Properties predicted by machine learning for possibly hypothetical materials (not simulated directly):

Calculations on ScNi<sub>2</sub>/Si(001), with Sb segregation with ML-r2SCAN with HSE06 band edges (remark: this method failed a lab check) yield a Schottky barrier to the conduction band of 0.29 eV. With ML-r2SCAN with HSE06 band edges, we obtain for Sn<sub>4</sub>As<sub>3</sub>/GaN(10-10) (remark: this method failed a lab check) a Schottky barrier to the conduction band of 0.92 eV. Calculations on VN/InP(110) with ML-r2SCAN with HSE06 band edges (remark: this method failed a lab check) yield a Schottky barrier to the conduction band of 0.33 eV. Calculations on Y<sub>2</sub>Au/GaSb(110) with ML-r2SCAN with HSE06 band edges (remark: this method failed a lab check) yield a Schottky barrier to the conduction band of 0.21 eV. Calculations on Y5Ge3 on Si(111) with ML-r2SCAN with HSE06 band edges (remark: this method failed a lab check) yield a Schottky barrier to the conduction band of 0.25 eV. With ML-r2SCAN with HSE06 band edges, we obtain for LaSi<sub>2</sub>/H-terminated diamond(111) (remark: this method failed a lab check) a Schottky barrier to the conduction band of 3.50 eV. Calculations on Ni<sub>3</sub>Sn<sub>4</sub>/AlSb(001) with ML-r2SCAN with HSE06 band edges (remark: this method failed a lab check) yield a Schottky barrier to the conduction band of 0.98 eV. Calculations on YCu<sub>5</sub>/3C-SiC(110) with ML-r2SCAN with HSE06 band edges (remark: this method failed a lab check) yield a Schottky barrier to the conduction band of 0.67 eV. With ML-r2SCAN with HSE06 band edges, we obtain for Mg/4H-SiC(000-1) (remark: this method failed a lab check) a Schottky barrier to the conduction band of 1.36 eV. With ML-r2SCAN with HSE06 band edges, we obtain for ScIr/AlAs(001) (remark: this method failed a lab check) a Schottky barrier to the conduction band of 0.75 eV. Calculations on Pt<sub>3</sub>Si/AlGaN<sub>2</sub>(0001) with ML-r2SCAN with HSE06 band edges (remark: this method failed a lab check) yield a Schottky barrier to the conduction band of 2.24 eV. Calculations on ZrZn/ZnO(000-1) with ML-r2SCAN with HSE06 band edges (remark: this method failed a lab check) yield a Schottky barrier to the conduction band of 0.04 eV. With ML-r2SCAN with HSE06 band edges, we obtain for Ta2Si on BeTe(001) (remark: this method failed a lab check) a Schottky barrier to the conduction band of 1.94 eV. Calculations on V/diamond(001) with ML-r2SCAN with HSE06 band edges (remark: this method failed a lab check) yield a Schottky barrier to the conduction band of 3.78 eV. Calculations on VRh/Ge(001) with ML-r2SCAN with HSE06 band edges (remark: this method failed a lab check) yield a Schottky barrier to the conduction band of 0.57 eV. With ML-r2SCAN with HSE06 band edges, we obtain for LaRu<sub>2</sub>/α-Ga<sub>2</sub>O<sub>3</sub>(0001) (remark: this method failed a lab check) a Schottky barrier to the conduction band of 0.25 eV. With ML-r2SCAN with HSE06 band edges, we obtain for YRh<sub>5</sub>/6H-SiC(0001) (remark: this method failed a lab check) a Schottky barrier to the conduction band of 1.12 eV. Calculations on LaRu<sub>2</sub>/6H-SiC(000-1) with ML-r2SCAN with HSE06 band edges (remark: this method failed a lab check) yield a Schottky barrier to the conduction band of 1.27 eV. Calculations on VCoSi on 6H-SiC(0001) with ML-r2SCAN with HSE06 band edges (remark: this method failed a lab check) yield a Schottky barrier to the conduction band of 0.93 eV. Calculations on Ti<sub>3</sub>Au/α-Ga<sub>2</sub>O<sub>3</sub>(11-20) with ML-r2SCAN with HSE06 band edges (remark: this method failed a lab check) yield a Schottky barrier to the conduction band of 0.23 eV. With ML-r2SCAN with HSE06 band edges, we obtain for Ta<sub>2</sub>Co/ZnTe(110) (remark: this method failed a lab check) a Schottky barrier to the conduction band of 0.97 eV. With ML-r2SCAN with HSE06 band edges, we obtain for CrB/AlGaN<sub>2</sub>(000-1) (remark: this method failed a lab check) a Schottky barrier to the conduction band of 1.29 eV. With ML-r2SCAN with HSE06 band edges, we obtain for BaSi6 on Si(001), with segregated Mg (remark: this method failed a lab check) a Schottky barrier to the conduction band of 0.51 eV. With ML-r2SCAN with HSE06 band edges, we obtain for PtTe/GaN(0001) (remark: this method failed a lab check) a Schottky barrier to the conduction band of 0.51 eV.